Surrogate-model predictions

Within estimated r2SCAN+rVV10, trigonal SrMg2As2(10-11)/matlockite-type BaHCl(101) is found to have a separation work of 0.72 J m-2.
Within estimated r2SCAN+rVV10, Fm-3m Rb2Te(111) on R-3m Ca2Pt3O8(0001) is found to have a separation work of 1.03 J m-2.
cubic CsAu(110)/cubic PbSe(110) was studied in estimated r2SCAN+rVV10, where its separation work equals 0.73 J m-2.
NaCl-type InTe(111)/γ-Ni(100) was studied in estimated r2SCAN+rVV10, where its separation work equals 2.04 J m-2.
Within estimated r2SCAN+rVV10, trigonal GaPO4(10-10)/palmierite-type Ba3V2O8(0001) is found to have a separation work of 0.45 J m-2.
L12 Ni3Si(111)/hexagonal Co(10-10) was studied in estimated r2SCAN+rVV10, where its separation work equals 4 J m-2.
Within estimated r2SCAN+rVV10, orthorhombic ZnAs(010)/orthorhombic Pb2OClF(010) is found to have a separation work of 0.35 J m-2.
tetragonal TaMoN(001)/tetragonal SrGa4(112) was studied in estimated r2SCAN+rVV10, where its separation work equals 1.43 J m-2.